Calculated results with some random noise added

Compound  System  Method  Remark  Binding energy with the Fermi level at the conduction band's bottom [eV]
wurtzite GaN  Si-on-Ga substitution in the first coordination shell of the F interstitial  approximate HSE06  F_i can rearrange into a lower defect  0.48